Output of a DFT surrogate for real and hypothetical materials.

[ML-r2SCAN meta-GGA] La6Ge3S14 (P3): estimated energy gap = 1.52 eV
[ML-r2SCAN meta-GGA] orthorhombic Nd2Rh3Al9 (Imm2, no. 44): Drude plasma energy ħΩ_p = 3.19 eV